crystalline TaZr in contact with HfO₂, with 4.5 interfacial O atoms per nm² by ML-r2SCAN (remark: a learned potential made the glass; this method failed a lab check) => effective work function 3.62 eV
83.6HfO₂·13Al₂O₃·3.4ZrO₂ glass by ML-r²SCAN+rVV10 (remark: a learned potential made the glass) => density 8.28 g/cm³